ML estimates for materials that may not exist (not first-principles results)

We ran ML-r2SCAN+U on Ni2HfO4 (I41/a) and found that its maximum local magnetic moment is 1.67 μ_B.

When Sr2CaLaS4 (P2/m, No. 10) is calculated with ML-r2SCAN+rVV10, the density ρ is 3.92 g/cc.

When Y3CoSi4 (Pmm2, No. 25) is calculated with ML-r²SCAN, the density of electronic states at εF is 0.435 per eV per atom.

We ran ML-r²SCAN on Ca4Al14PtAu (P1, No. 1) and found that its Ranganathan–Ostoja-Starzewski anisotropy index is 0.251.

We ran ML-r²SCAN on La2ScNiRh2Si3 (Amm2, No. 38) and found that its minimum unscreened plasma energy over polarizations is 2.28 eV.

When CsPF4 (P21) is calculated with ML-r2SCAN+SOC, the electronic band gap at the r2SCAN+SOC level is 5.14 eV.

When Li2CN2 (101) [I4/mmm] on a Zn2V2O7 (110) [C2/m] substrate is calculated with ML-r2SCAN+rVV10, the interface dipole barrier is -1.04 eV.

We ran ML-r2SCAN shifted to the HSE06 gap on LaTiF7 (P2_1/c, No. 14) and found that its long-wavelength birefringence is 0.0129.

When CsK2Fe3(V2O7)2Cl (P-1, No. 2) is calculated with ML-r2SCAN+U, the Debye velocity is 2.88 km s⁻¹.

We ran ML-r²SCAN on ordered CsBr0.2Cl0.8 (R-3m, No. 166) and found that its energy offset between the first and second valence bands is 0.001 eV.

We ran ML-r²SCAN on Pd8Al2Sn (Immm) and found that its transverse sound velocity is 2.23 km s⁻¹.

We ran ML-r2SCAN+rVV10 on Al2BS4 (P4/nnc, No. 126) and found that its pressure coefficient of the band gap dE_g/dP is -20 meV/GPa.

When PdCo2SiC (Cmcm, No. 63) is calculated with ML-r²SCAN, the maximum plasma energy ħω_p is 2.90 eV.

We ran ML-r²SCAN on GdRh2B2C (I4/mmm, No. 139) and found that its reflectivity at 650 nm is 50.5 %.

We ran ML-r2SCAN+rVV10 on KCl2F (P4/mmm, No. 123) and found that its predicted smallest valence-to-conduction band separation at the same k-point is 2.59 eV.

When ordered La6Mg3.75Zn1.25Au (Fmmm, No. 69) is calculated with ML-r²SCAN, the Im ε_inter at ħω = 1.25 eV is 33.9.